Machine-learning estimates, not calculations

ZrO2 (P42/nmc), B_Zr–V_Zr complex [-5], tetragonal by ML-predicted r2SCAN → migration barrier 2.17 eV
wurtzite AlN, Mo_Al substitution beside C replacing a N atom by ML-HSE06 → charge-conserving binding energy for C_N(-1) + Mo_Al(-1) → C_N–Mo_Al(-2) -0.25 eV